Estimates, from a fitted model

For each compound: ML-estimated band-gap energy [electronvolts]; ML-estimated formation energy [eV/atom]; ML-estimated highest phonon frequency [cm⁻¹]; ML-estimated modulus of rigidity [GPa]; ML-estimated Debye temperature θ_D [K]
Ag$_{0.18}$Hf$_{0.92}$Sn$_{0.08}$Se$_2$: 0.98 -1.3 242 23.4 194
cubic Mg$_{0.29}$Cd$_{0.71}$O (Fm$\bar{3}$m): 2.96 -1.8 417 62 424
Sn$_{0.2}$Fe$_{0.8}$F$_2$: 4.57 -2.5 520 28.7 364
K$_9$AlTe$_2$Pb$_2$O$_{12}$: 3.22 -1.8 727 15.2 237
Cs$_4$HgSe$_{3.76}$S$_{0.24}$HO$_{0.5}$: 1.78 -1.0 1030 6.8 115
orthorhombic CuSbPbS2.1Se0.9 (Pmn21, orthorhombic): 1.15 -0.38 322 17.6 198
GeP$_2$: 1.47 -0.11 427 31.2 346
InAgSe1.14S0.86: 1.55 -0.48 319 14.5 181